Predictions of a model fitted to DFT for known or invented materials (not first-principles results)

compound  functional  remark  valence offset (film less substrate) [eV]
RbF (100) [Fm-3m]/LaVO4 (001) [P2_1/c] heterostructure  ML-r2SCAN+rVV10 with HSE06 band edges  -  -0.85
Cmcm La3TaO7(110) on I-42m Cu2CdSnS4(001)  ML-r2SCAN+rVV10 with HSE06 band edges  -  -1.55
KBr (100) [Fm-3m]/BaMg2P2 (10-11) [P-3m1] heterostructure  ML-r2SCAN+rVV10 with HSE06 band edges  -  -3.12
MgF2 (101) [P4_2/mnm]/Ca2ZnN2 (001) [I4/mmm] heterostructure  ML-r2SCAN+rVV10 with HSE06 band edges  -  -6.81
AgCl (110) [Fm-3m]/SiGe (110) [F-43m] heterostructure  ML-r2SCAN+rVV10 with HSE06 band edges  -  -1.82
P43212 Y2Ge2O7(100) on Fd-3m Ge(100)  ML-r2SCAN+rVV10 with HSE06 band edges  -  -4.46
Fm-3m NaF(100) on P63/mmc Sc2O2S(0001)  ML-r2SCAN+rVV10 with HSE06 band edges  -  -4.13
CaF2 (110) [Fm-3m]/LaSF (101) [P4/nmm] heterostructure, coincidence cell 3  ML-r2SCAN+rVV10 with HSE06 band edges  -  -3.80
Pnma NdScO3(100) on R-3c RhF3(01-12)  ML-r2SCAN+rVV10 with HSE06 band edges  4f levels left out  0.03
Ibam SiSe2(100) on F-43m GaN(110)  ML-r2SCAN+rVV10 with HSE06 band edges  -  -0.33
BaAu2O4 (100) [I4_1/a]/AlN (10-10) [P6_3mc] heterostructure  ML-r2SCAN+rVV10 with HSE06 band edges  -  0.21
SnF3 (100) [Fm-3m]/Cs2PdCl6 (110) [Fm-3m] heterostructure  ML-r2SCAN+rVV10 with HSE06 band edges  -  0.25
PbS (110) [Fm-3m]/Se (10-10) [P3_121] heterostructure  ML-r2SCAN+rVV10 with HSE06 band edges  -  0.78
NaF (100) [Fm-3m]/AgCoO2 (0001) [P6_3/mmc] heterostructure  ML-r2SCAN+rVV10 with HSE06 band edges  -  -4.54
PbS (100) [Fm-3m]/AgI (100) [F-43m] heterostructure  ML-r2SCAN+rVV10 with HSE06 band edges  -  0.74
TlCl (100) [Pm-3m]/SrN2O6 (100) [Pa-3] heterostructure, coincidence cell 2  ML-r2SCAN+rVV10 with HSE06 band edges  -  4.33
R-3m NaHF2(01-12) on C2/m ZnV2O6(001)  ML-r2SCAN+rVV10 with HSE06 band edges  -  -3.04
Fdd2 TiP2S6(100) on P-43m Cu3NbS4(110)  ML-r2SCAN+rVV10 with HSE06 band edges  -  -1.21
K3As (0001) [P6_3/mmc]/Ca2ZnN2 (001) [I4/mmm] heterostructure  ML-r2SCAN+rVV10 with HSE06 band edges  -  0.08
ZnSnAs2 (110) [I-42d]/InGa3N4 (010) [Cm] [wurtzite (11-20)] heterostructure  ML-r2SCAN+rVV10 with HSE06 band edges  -  1.24
CuAlO2 (01-12) [R-3m]/CdSe (0001)A [P6_3mc] heterostructure  ML-r2SCAN+rVV10 with HSE06 band edges  -  -0.33
BaBiO3 (10-1) [C2/m]/Zn2SnO4 (011) [Imma] [spinel (111)] heterostructure, coincidence cell 2  ML-r2SCAN+rVV10 with HSE06 band edges  -  1.64
ZrO2 (111) [Fm-3m]/Bi4Si3O12 (100) [I-43d] heterostructure  ML-r2SCAN+rVV10 with HSE06 band edges  -  -0.32
BiVO4 (010) [Pbcn]/YScO3 (100) [Pnma] heterostructure, coincidence cell 2  ML-r2SCAN+rVV10 with HSE06 band edges  -  -0.18
Fm-3m NaF(100) on R-3 SbI3(0001), fit 2  ML-r2SCAN+rVV10 with HSE06 band edges  -  -2.29
BAs (110) [F-43m]/La2O3 (01-11) [P-3m1] heterostructure, coincidence cell 2  ML-r2SCAN+rVV10 with HSE06 band edges  -  2.27
InTaO4 (010) [P2/c]/ZnTe (111)B [F-43m] heterostructure, coincidence cell 2  ML-r2SCAN+rVV10 with HSE06 band edges  -  -2.78
ZnGa2O4 (111) [Fd-3m]/SiSe2 (110) [Ibam] heterostructure  ML-r2SCAN+rVV10 with HSE06 band edges  -  0.56
Sr2In2O5 (100) [Ima2]/SrBiO3 (10-1) [P2_1/c] heterostructure  ML-r2SCAN+rVV10 with HSE06 band edges  -  -0.06
GaF3 (01-12) [R-3c]/K2Te (110) [Fm-3m] heterostructure  ML-r2SCAN+rVV10 with HSE06 band edges  -  -5.66
P4/nmm SnO(001) on P-3m1 ZrSe2(0001)  ML-r2SCAN+rVV10 with HSE06 band edges  -  0.70
DyCl3 (010) [Cmcm]/InP (111)A [F-43m] heterostructure, coincidence cell 2  ML-r2SCAN+rVV10 with HSE06 band edges  4f levels left out  -3.67